Task: estimate the ML-r²SCAN+rVV10 result for the neutral F vacancy in Mg2Ca2NaO2F5 (space group I4/mmm, no. 139).
Answer: total magnetic moment change ΔM upon vacancy formation 0.994 μB

Task: estimate the ML-r2SCAN meta-GGA result for the neutral O vacancy in IrBO3 (space group R-3c, no. 167).
Answer: total magnetic moment change ΔM upon vacancy formation 0.004 μB

Task: estimate the ML-r2SCAN meta-GGA result for the neutral N vacancy in Ti6BN3 (space group P21/m, no. 11).
Answer: total magnetic moment change ΔM upon vacancy formation 0.005 μB

Q: What does ML-r²SCAN+rVV10 give for a neutral Te vacancy in Na2MoTe4O12 (space group C2/c)?
A: The total magnetic moment change ΔM upon vacancy formation is 0.006 μB.

Task: estimate the ML-r2SCAN meta-GGA result for the neutral Ga vacancy in Co3Ga7YNa (space group Cmcm, no. 63).
Answer: total magnetic moment change ΔM upon vacancy formation 0.004 μB

Task: estimate the ML-r2SCAN meta-GGA result for a neutral As vacancy in Y3PdAs3 (space group C2/m).
Answer: total magnetic moment change ΔM upon vacancy formation 0.000 μB

Task: estimate the ML-r2SCAN meta-GGA result for a neutral Hf vacancy in Hf4NiBi2 (space group I4/mcm).
Answer: total magnetic moment change ΔM upon vacancy formation -0.001 μB

Task: estimate the ML-r2SCAN meta-GGA result for the neutral In vacancy in InRh2Sc3 (space group P-3m1, no. 164).
Answer: total magnetic moment change ΔM upon vacancy formation -0.001 μB